Estimates, from a fitted model

Each compound, then its ML-estimated high-frequency dielectric constant
Fe0.384Al0.256In0.13Ga0.23N is 6.6
Te0.89Se0.11 (P3_121, No. 152) is 23.1
InO9Si3Yb is 2.78
AsCsNa2 is 7.1
ordered MgSn0.5Si0.5P2 is 7.8
BaBi0.15Sb1.85Te4 is 21.1
TlI3 (thallous triiodide) is 7.3
Ba2Zn2Fe12O22 is 4.93